Machine-learning estimates for materials that may not exist (not first-principles results)

We ran ML-r2SCAN on the (10-1) surface of NiCo5Se12 [C2/m] and found that its surface energy γ is 0.4 J m⁻².

When amorphous Si0.77B0.08Al0.08Y0.07OxNy (N/(N+O) = 0.2) is calculated with ML-r2SCAN (remark: a learned potential made the glass), the εs is 5.7.

When Zn15Se2Hg15As32 [P-4, #81] is calculated with ML-HSE06, the ΔHf is -0.1 eV per atom.

We ran ML-r2SCAN on amorphous Al51B12Fe37 (remark: a learned potential made the glass) and found that its formation energy is 0.0 eV per atom.

When the (110) facet of Hf3SmCN3 [Imma, #74] is calculated with ML-r2SCAN, the r2SCAN Ead(H2O) is -0.8 eV.

We ran ML-r2SCAN on In3RhMg2 [P6_3/mmc, #194] and found that its plasma energy is 5.0 eV.

We ran ML-r2SCAN+D3 on amorphous Ge35Se13Si37Te15 (remark: a learned potential made the glass) and found that its formation energy is 0.0 eV per atom.

We ran ML-r2SCAN on the (110) surface of Ge4S5 [I4/m] and found that its r2SCAN Ead(NH2) is 0.3 eV.

We ran ML-r2SCAN on AlPdCoHf [F-43m, #216] and found that its plasma energy is 3.3 eV.

When the (111) surface of Rb2GaSbCl6 [Fm-3m] is calculated with ML-r2SCAN, the surface energy γ is 0.0 J m⁻².

When a solid solution of mercury in rhodium at a temperature of 400 K is calculated with ML-r2SCAN, the free energy of grain boundary segregation is -0.7 eV.

We ran ML-r2SCAN on amorphous Fe50B39Al11 (remark: a learned potential made the glass; the modulus is about 15% above a fully relaxed glass's) and found that its Young's modulus E is 214 GPa.

We ran ML-r2SCAN on PuSe2Cu2 [I4/mmm, #139] and found that its estimated electronic band gap is 0.0 eV.

We ran ML-HSE06 on the point defect Mo_Ga in InGa3P4 [P-43m, #215] (remark: further charges may be stable) and found that its (-1/0) level relative to the valence band maximum is 1.6 eV.

We ran an ML model of the study of a defect (r2SCAN, against HSE06's band edges) on the point defect H_i in CdS [F-43m, #216] (remark: further charges may be stable) and found that its defect formation energy at mid-gap under the most favorable growth conditions is 1.2 eV.

We ran ML-r2SCAN on the (211) facet of PdRhNb6 [Pm-3, #200] and found that its WF is 3.9 eV.

When the In0.0625Al0.9375As0.375P0.625/AlP0.125As0.875 heterojunction on GaAs(001) is calculated with ML-HSE06+SOC (remark: this method failed a lab check), the VBM of In0.0625Al0.9375As0.375P0.625 relative to AlAs0.875P0.125 is -0.1 eV.

When the (010) facet of Sn3BaGe [Cm, #8] is calculated with ML-r2SCAN, the surface energy γ is 0.5 J m⁻².

When Mg2Y on diamond(110) is calculated with ML-r2SCAN with HSE06 band edges (remark: this method failed a lab check), the φBn is 4.2 eV.

When Sr2CaH2Se4O12 [P-1, #2] is calculated with ML-r2SCAN, the bulk elastic modulus is 40 GPa.

When As on P's site in BeSiP2 [I-42d] is calculated with ML-r2SCAN with HSE06 band edges (remark: further charges may be stable), the (-1/0) level relative to the valence band maximum is 2.2 eV.

When amorphous As8Sb29Se63 is calculated with ML-r2SCAN+rVV10 (remark: a learned potential made the glass), the ρ is 5.0 g/cm^3.

We ran ML-r2SCAN+rVV10 on the (001) facet of Ge7PdTl16S32 [C2/m, #12] and found that its IP is 5.3 eV.

When amorphous Zr69P24Al7 oxide is calculated with ML-r2SCAN+rVV10 (remark: a learned potential made the glass), the ρ is 4.5 g/cm^3.